Machine-learning estimates.

[an ML model of the study of adsorption in HSE06 (starting from r2SCAN's structures)] MoCaB [Cmcm], (001) surface: H adsorption energy (HSE06) = -0.84 eV
[ML-r2SCAN+U and HSE06] V2TaPuGd4O12 [#1]: high-frequency dielectric constant = 4.89